Formula, Space group, Case, Functional, Remark, Result
Mn3Pt7Ag2, P4/m, -, ML-DFT-r2SCAN, -, incompressibility 190 GPa
BiCr2GaIn2O10, #146, -, ML-r2SCAN+U, -, incompressibility 182 GPa
Hf2ScN2, R-3m, -, ML-DFT-r2SCAN, -, orientation-averaged linear expansion coefficient α(300 K) 7 ppm/K
SeV2, #129, "neutral vacancy on the vanadium sublattice (v_V), V-rich regime", ML-r2SCAN+rVV10, -, formation energy E_f 1.0 eV
Ho2Sb3Te, P4mm, (001) surface, ML-RPBE, -, DFT-RPBE OH adsorption energy -0.7 eV
AlFe3In2O12Zn3, #11, -, ML-r2SCAN+U, -, electron effective mass m* 4 mₑ
MgSc2Se4, #12, (110) face, ML-r2SCAN+rVV10, -, ionization energy 5.9 eV
DyS6TmYb2, #160, -, ML-r2SCAN+rVV10, -, plasma frequency ωp 0.5 eV
S2Sc4Sn, #144, (10-11) face, ML-DFT-r2SCAN, -, work function φ 3.2 eV
NdO6RbS2, #62, (101) face, ML-DFT-r2SCAN, 4f levels left out, ionization energy 5.4 eV
PdBi2/1L α-In2Se3 (tetrahedral In down) junction, -, -, ML-r2SCAN+rVV10, -, rigid work of separation 0.3 J/m^2
F4H2K2Si, #12, (151) face, ML-DFT-r2SCAN, -, ionization energy 6.4 eV